Estimated by a model fitted to DFT

We ran surrogate r²SCAN+rVV10 on Sc-terminated ScB2(11−21) with a Mo(110) overlayer (remark: this method has passed no lab check, and failed one on pairs that react) and found that its interfacial cleavage energy is 2.8 J m⁻². When monoclinic ZrTe3(10-1)/cubic TiIr3(110) is calculated with surrogate r²SCAN+rVV10, the work of separation (WoS) is 3 J m⁻². We ran surrogate r²SCAN+rVV10 on Pnma IrGe(011) on Fm-3m NaCl(100) (remark: this method failed a lab check: work of separation) and found that its work of separation (WoS) is 0.4 J m⁻². When monoclinic Cu6Sn5(001)/cubic YPtSb(110) is calculated with surrogate r²SCAN+rVV10 (remark: this method failed a lab check: work of separation), the work of separation (WoS) is 1.7 J m⁻². We ran surrogate r²SCAN+rVV10 on Pm-3m TbZn(111) on I41/amd TbPO4(110) (remark: this method failed a lab check: work of separation) and found that its work of separation (WoS) is 1.5 J m⁻². When cubic Cu(111)/hexagonal MoP(10-10) is calculated with surrogate r²SCAN+rVV10, the work of separation (WoS) is 3.1 J m⁻². We ran surrogate r²SCAN+rVV10 on tetragonal Nb3B2(100)/cubic BAs(110) (remark: this method failed a lab check: work of separation) and found that its work of separation (WoS) is 2.9 J m⁻². We ran surrogate r²SCAN+rVV10 on P-4m2 Si3Ge(110) [diamond structure (100)] on Pm-3m KZnF3(100) and found that its work of separation (WoS) is 1.1 J m⁻². When P6/mmm YSi2(10-11) on F-43m YNiSb(110) is calculated with surrogate r²SCAN+rVV10 (remark: this method failed a lab check: work of separation), the work of separation (WoS) is 1.8 J m⁻². We ran surrogate r²SCAN+rVV10 on P-6m2 MoP(0001) on P3112 V6C5(0001) and found that its work of separation (WoS) is 6 J m⁻². When cubic ThP(100)/hexagonal C(0001) is calculated with surrogate r²SCAN+rVV10, the work of separation (WoS) is 0.4 J m⁻². When cubic TmAu(110)/cubic RbBr(100) is calculated with surrogate r²SCAN+rVV10 (remark: this method failed a lab check: work of separation), the work of separation (WoS) is 0.5 J m⁻². We ran surrogate r²SCAN+rVV10 on hexagonal Ta2GaC(0001)/hexagonal NdGa2(10-11) and found that its work of separation (WoS) is 3.4 J m⁻². When trigonal Ni2In3(01-11)/hexagonal Dy(10-10) is calculated with surrogate r²SCAN+rVV10, the work of separation (WoS) is 2.5 J m⁻². We ran surrogate r²SCAN+rVV10 on P63/mcm Hf5Si3(0001) on P-3m1 CaMg2Bi2(0001) (remark: this method failed a lab check: work of separation) and found that its work of separation (WoS) is 2.5 J m⁻². We ran surrogate r²SCAN+rVV10 on hexagonal Hf(10-11)/cubic Rh2P(110) and found that its work of separation (WoS) is 4.2 J m⁻².